{"compound": "ZrCr2/ZnSe(001) contact", "method": "ML-r²SCAN with HSE06 band edges", "remark": "this method failed a lab check", "n-type Schottky barrier [eV]": 0.98}
{"compound": "Ca4SiB2As3Ir4", "space_group": "P-3m1", "system": "(0001) surface", "method": "ML-DFT (r2SCAN)", "electron work function [eV]": 3.94}
{"compound": "a-Ge–As–Te (30 at.% Ge, 32 at.% As and 38 at.% Te)", "method": "ML-hybrid DFT (HSE06)", "remark": "a learned potential made the glass", "predicted electronic gap not counting tail states [eV]": 1.36}
{"compound": "orthorhombic Cr3NPb", "space_group": "Cmcm", "system": "(010) face", "method": "ML-DFT (r2SCAN)", "surface energy per unit area [J m⁻²]": 0.91}
{"compound": "triclinic CoPu3", "space_group": "P-1", "method": "ML-DFT (r2SCAN)", "E_form [eV atom⁻¹]": -0.03}
{"compound": "La2NiTi3O10", "space_group": "I-4m2", "method": "ML-DFT (r2SCAN)", "optical permittivity ε_opt": 5.55}
{"compound": "Ba2PtAu6Bi", "space_group": "C2/m", "method": "ML-DFT (r2SCAN)", "predicted band gap [eV]": 0.00}
{"compound": "tetragonal ordered Cs0.5Rb0.5HCl2", "space_group": "I422", "method": "ML-r²SCAN+rVV10", "predicted band gap [eV]": 6.05}
{"compound": "triclinic Gd3Li2O12Ru2Sc", "space_group": "P1", "system": "neutral v_O, oxygen chemical potential at its upper limit", "method": "ML-DFT (r2SCAN)", "defect formation enthalpy ΔHf [eV]": 3.32}
{"compound": "tetragonal Bi3SeTi2", "space_group": "P4mm", "method": "ML-DFT (r2SCAN)", "compression modulus [GPa]": 56}
{"compound": "a-Ti0.49Bi0.34Si0.17Ox", "method": "ML-r²SCAN+rVV10", "remark": "a learned potential made the glass", "E_form [eV atom⁻¹]": -2.67}
{"compound": "rhombohedral Au3Cs2F12Na", "space_group": "R-3", "method": "ML-DFT (r2SCAN)", "hole eff. mass [m₀]": 13.0}